- Sc3Sb (scandium antimonide) (space group C2/c): ML-r²SCAN predicted band gap 0.00 eV
- AgSnSb3As3 (space group Pmm2): ML-r²SCAN energy of formation 0.04 eV per atom